The numbers that follow are not calculations or measurements: all are machine-learned estimates of what the specified method would give. Some random noise has been added.

Applied to SnO2 with substitutional P on the O site sitting right next to the Te-on-O substitution (remark: all defects neutral), surrogate HSE06 gives the pairwise binding energy as 1.59 eV.
Within the surrogate r2SCAN approximation, the bulk-to-interface transfer energy (dopant energy at the best interface site minus that in the semiconductor) for S substituting for Ge at the interface of TaC on Ge(110) (remark: an idealized interface) takes the value -3.1 eV.
The surrogate r2SCAN functional places the impurity-modified work of separation for Ca(001) on WC-ended ζ-Fe2N-type W2C(110) with N at a dose of 1.2e15 cm^-2 where the two meet (remark: not checked against measurements) at 2.5 J/m2.
With the surrogate r2SCAN functional, the dopant segregation energy (best interface site relative to the semiconductor interior, negative if the interface is preferred) for an interstitial Zr atom where PtSn2 (relaxed from COD 1539835) meets Si(001) (remark: an idealized interface) works out to about -2.63 eV.
Surrogate HSE06 predicts the defect-defect binding energy for the nearest-neighbour pair of S at a site normally held by Si and the Ca-on-Si substitution in SiGe, ordered as zinc blende (the real alloy is random) (remark: all defects neutral) to be about 1.56 eV.
With the surrogate r2SCAN functional, the bulk-to-interface segregation energy for Au at an interstitial site at the junction of BaGe6 and Si(110) (remark: an idealized interface) works out to -3.3 eV.
For Zn on the Ge sublattice at the interface of Ge(111) with an overlayer of ZrGe (FeB type) (remark: an idealized interface), the surrogate r2SCAN best-site segregation energy (interface minus semiconductor interior) is about -1.0 eV.
